Estimates, from a fitted model

For each compound: ML-estimated Debye temperature [K]; ML-estimated Young modulus [GPa]; ML-estimated mean atomic volume [Å³]
P₂Se, 209 26 25
K₆Rb₅Mo₈PO₃₂, 257 36 17.6
Co1.3Ba0.7SiO4, 403 100 13.3
LaCr₄P₁₂ (No. 204), 562 220 15.0
NaDySe₂, 245 64 26
As₂Ga₃Sb (No. 216), 312 100 24
Bi₄Ga₂O, 126 36 27
Na₃ErSi₂O₇, 482 110 13.3